Please note that all values here are machine-learned estimates of the indicated method's results, not actual calculations or measurements. Some random noise has been added.

The pair binding energy for CdTe (F-43m) with the Li_Cd substitutional defect sitting right next to the N interstitial (remark: all defects neutral), according to ML-predicted HSE06, is 0.8 eV.
Property: relaxed separation work (lower of the values for leaving the impurity on the film or on the substrate); system: a layer of Ag(111) on a substrate of Mo-ended CuAl2-type Mo2B(001) with an amount of N equivalent to 0.69 ML sandwiched between them (remark: not checked against measurements); ML-predicted r2SCAN value: about 0.9 J/m².
For a defect pair in SiGe, ordered as zinc blende (the real alloy is random) with an extra Ni atom between lattice sites next to one Cr atom in place of a host Si atom, ML-predicted HSE06 gives the neutral-pair binding energy as 1.8 eV.
Result for MgF2(110) (rutile structure) coated with Pb(111), with 1.1e15 O atoms per square centimetre at the boundary (remark: this method failed a lab check: a work of adhesion's change between two substrates), ML-predicted r2SCAN+rVV10 level, impurity-modified work of separation: 0.21 J/m2.
With exchange and correlation described by ML-predicted HSE06, the binding energy (separated minus paired, all defects neutral) for one Br atom in place of a host Ge atom in the first coordination shell of substitutional vanadium on the Si site in SiGe, ordered as zinc blende (the real alloy is random) is 1.3 eV.
The ML-predicted HSE06 prediction for the incremental binding energy (separate cluster and interstitial minus the combined complex, all neutral) of a single Ta interstitial bound to a dopant-vacancy complex of composition Mg2V in Ge is 2.0 eV.
Note that the ML-predicted r2SCAN work of separation (relaxed, with the impurity staying on whichever surface gives the lower energy) for Ru(0001) on baddeleyite-type HfO2(001) with 5.1 atoms/nm² of N between them (remark: not checked against measurements) is 1.2 J/m².
The value we adopt for the ML-predicted r2SCAN relaxed interfacial work of separation of Ag(111) bonded to molybdenum disilicide-type MoSi2(001) with 7.6e14 atoms/cm² of O in between (remark: not checked against measurements) is 0.28 J/m².
Modelling an interstitial Co atom at the interface of La5Si3 on SiGe(001) (remark: an idealized interface) with ML-predicted r2SCAN, one finds that the segregation energy (energy change on moving the dopant from inside the semiconductor to its most stable interface site) is -2.6 eV.
The value we adopt for the ML-predicted r2SCAN interfacial segregation energy (energy at the preferred interface site, taking the semiconductor interior as zero) of the Pt3Ga (relaxed from COD 1523390)/Si(001) interface with Ge occupying one Si site (remark: an idealized interface) is 0.2 eV.
The table lists the ML-predicted HSE06 vacancy-dopant cluster binding energy (amount by which the neutral cluster lies below all its isolated neutral parts) for a vacancy with one Te and two N on neighbouring lattice sites in Si (Fd-3m) as about 7.7 eV.
As for a pair of adjacent defects in SiGe comprising substitutional Al on the Ge site and substitutional Y on the Si site, the neutral binding energy (referenced to the two isolated neutral defects, positive if pairing is favoured) with ML-predicted HSE06 comes out at about 0.8 eV.
ML-predicted r2SCAN puts the segregation energy (final minus initial energy as the dopant leaves the semiconductor interior for the best interface site) for an interface between amorphous B0.9Hf0.1O1.55 and Si(001) containing Sb on a host lattice site (remark: an idealized interface; a learned potential made the glass) at -0.4 eV.
